Surrogate-model predictions

| Formula | Theory | W_sep [J/m^2] |
|---|---|---|
| P6/mmm YSi2(10-10) on I41/amd Sn(100) | surrogate r2SCAN+rVV10 | 1.1 |